Properties predicted by machine learning for materials that may not exist (not simulated directly)

ML-r2SCAN+rVV10 gives triclinic K3Al2Ga3S9 (#2) (remark: without LO-TO splitting) a highest Γ-point phonon frequency of 492 cm⁻¹. ML-r2SCAN gives MgSi3Ni2O9 (P21) a K0 of 110 GPa. ML-r2SCAN gives a dilute Hf solute in Rh (Fm-3m) a dissolution energy from the elemental solute of -2.62 eV. ML-r2SCAN predicts that tetragonal Ca2Zn7Al (#115) has a direction-averaged coefficient of linear thermal expansion (CLTE) at 300 K of 18.7 ppm/K. ML-r2SCAN+rVV10 gives glassy Zn0.48Ge0.29B0.23O1.405 (remark: a learned potential made the glass) a Young's modulus (Y) of 73 GPa. an ML model of a dielectric-dependent hybrid + spin-orbit coupling predicts that PbZr0.75Hf0.25O3/LaInO3 on SrTiO3(001) (remark: this method failed a lab check) has a VBO (PbZr0.75Hf0.25O3 relative to LaInO3) of 0.69 eV. ML-r2SCAN+U gives the Lu–Y antisite pair in rhombohedral LuYO2 (#166) (charge: 0) a formation energy of a close antisite pair of 0.44 eV. ML-r2SCAN+rVV10 predicts that LiCa2 (C2/m) has a plasma energy of 4.07 eV.